Estimates for ideal, clean interfaces

At the ML-predicted r2SCAN+rVV10 level, Fm-3m TaC(100) on P-62m NaO(10-10) (remark: this method failed a lab check: work of separation) shows an interface separation energy of 1.17 J/m^2.
According to ML-predicted r2SCAN+rVV10, Ir(001) on MoB(112) (α-MoB structure) (remark: this method has passed no lab check, and failed one on pairs that react) has a work of interfacial separation per unit area of 5.31 J/m^2.
At the ML-predicted r2SCAN+rVV10 level, a Pd3Te2(110) [Cmcm]/Bi(01-12) [R-3m] stack shows an interface separation energy of 1.23 J/m^2.
According to ML-predicted r2SCAN+rVV10, a Cu(100) [Fm-3m]/LiI(100) [Fm-3m] stack (remark: this method failed a lab check: work of separation) has an interface separation energy of 0.58 J/m^2.
At the ML-predicted r2SCAN+rVV10 level, Pm-3m Ti3AlN(110) on Fm-3m K2PtCl6(110) (remark: this method failed a lab check: work of separation) shows an interface separation energy of 2.32 J/m^2.
At the ML-predicted r2SCAN+rVV10 level, a BaHI(001) [P4/nmm]/SrMoO4(001) [I4_1/a] stack shows an interface separation energy of 0.24 J/m^2.
According to ML-predicted r2SCAN+rVV10, Fm-3m Al(100) on Fdd2 Y3Ge5(011) has an interface separation energy of 1.75 J/m^2.
At the ML-predicted r2SCAN+rVV10 level, a MgAu(100) [Pm-3m]/InGaO3(10-12) [P6_3/mmc] stack (remark: this method failed a lab check: work of separation) shows an interface separation energy of 2.76 J/m^2.
According to ML-predicted r2SCAN+rVV10, a FePt(001) [P4/mmm]/Rb2Se(110) [Fm-3m] stack (remark: this method failed a lab check: work of separation) has an interface separation energy of 1.08 J/m^2.
At the ML-predicted r2SCAN+rVV10 level, a La2BiO2(103) [I4/mmm]/W(100) [Im-3m] stack shows an interface separation energy of 2.22 J/m^2.
According to ML-predicted r2SCAN+rVV10, a Ca4As2O(101) [I4/mmm]/K2O(111) [Fm-3m] stack has an interface separation energy of 0.95 J/m^2.
At the ML-predicted r2SCAN+rVV10 level, a PdGe(011) [Pnma]/Hf3Te2(001) [I4/mmm] stack shows an interface separation energy of 0.6 J/m^2.
At the ML-predicted r2SCAN+rVV10 level, P-6m2 NbN(10-11) on Im-3m V(100) shows an interface separation energy of 4.45 J/m^2.
According to ML-predicted r2SCAN+rVV10, a Sr(10-10) [P6_3/mmc]/CoSi2(110) [Fm-3m] stack has an interface separation energy of 2.29 J/m^2.
At the ML-predicted r2SCAN+rVV10 level, a SrSn(010) [Cmcm]/AlSb(111)B [F-43m] stack (remark: this method failed a lab check: work of separation) shows an interface separation energy of 1.05 J/m^2.
According to ML-predicted r2SCAN+rVV10, Pnma NiSi(001) on P63mc GaN(11-20) (remark: this method failed a lab check: work of separation) has an interface separation energy of 2.4 J/m^2.
According to ML-predicted r2SCAN+rVV10, R-3m Ti8C5(01-12) on Fm-3m PbF2(110) (remark: this method failed a lab check: work of separation) has an interface separation energy of 1.49 J/m^2.
According to ML-predicted r2SCAN+rVV10, a V3B2(201) [P4/mbm]/Ag2SO4(011) [Fddd] stack (remark: this method failed a lab check: work of separation) has an interface separation energy of 2.08 J/m^2.
According to ML-predicted r2SCAN+rVV10, P21/c GeS2(001) on Fm-3m Na2O(111) has an interface separation energy of 0.38 J/m^2.
At the ML-predicted r2SCAN+rVV10 level, an YPt3(110) [Pm-3m]/Ag2O(110) [Pn-3m] stack (remark: this method failed a lab check: work of separation) shows an interface separation energy of 3.13 J/m^2.
At the ML-predicted r2SCAN+rVV10 level, a Ni2In3(0001) [P-3m1]/Co2MnSi(111) [Fm-3m] stack shows an interface separation energy of 3.17 J/m^2.
According to ML-predicted r2SCAN+rVV10, Pnma SrCO3(101) on I-42m NiSi3P4(100) has an interface separation energy of 0.64 J/m^2.
At the ML-predicted r2SCAN+rVV10 level, a LaRhO3(110) [Pnma]/SiS2(100) [Ibam] stack shows an interface separation energy of 0.72 J/m^2.
At the ML-predicted r2SCAN+rVV10 level, a Ta2N(10-10) [P-31m]/TbMg(100) [Pm-3m] stack shows an interface separation energy of 3.23 J/m^2.
According to ML-predicted r2SCAN+rVV10, a Pb(100) [Fm-3m]/NbSe2(0001) [P6_3/mmc] stack has an interface separation energy of 0.71 J/m^2.
According to ML-predicted r2SCAN+rVV10, a TiRe(100) [Pm-3m]/Ag3PS4(100) [Pmn2_1] stack (remark: this method failed a lab check: work of separation) has an interface separation energy of 3.34 J/m^2.
According to ML-predicted r2SCAN+rVV10, R-3m PtTe(0001) on Fm-3m LuN(100) (remark: this method failed a lab check: work of separation) has an interface separation energy of 0.97 J/m^2.
At the ML-predicted r2SCAN+rVV10 level, Rh(001)/rutile-type SiO2(100) (remark: this method failed a lab check: a work of adhesion's change between two substrates) shows a work of interfacial separation per unit area of 0.51 J/m^2.
According to ML-predicted r2SCAN+rVV10, a NiB(010) [Cmcm]/Co(111) [Fm-3m] stack has an interface separation energy of 3.82 J/m^2.
At the ML-predicted r2SCAN+rVV10 level, a Zr(0001) [P6_3/mmc]/Rh2P(111) [Fm-3m] stack shows an interface separation energy of 4.06 J/m^2.
At the ML-predicted r2SCAN+rVV10 level, a Ba2OTe(001) [P4/nmm]/Sb2Te2Se(0001) [R-3m] stack shows an interface separation energy of 0.34 J/m^2.
According to ML-predicted r2SCAN+rVV10, a MoO2(100) [P4_2/mnm]/Ru7B3(0001) [P6_3mc] stack has an interface separation energy of 2.37 J/m^2.